Surrogate-model predictions

| Crystal | System | Theory | Binding energy (positive if they attract) (between neutral defects) [eV] |
|---|---|---|---|
| zincblende SiC | B<sub>C</sub>–Ge<sub>Si</sub> pair | surrogate HSE | 0.2 |